- Zn8B12O25 in Amm2, (100) surface: ML-r²SCAN E_surf 1.07 J m-2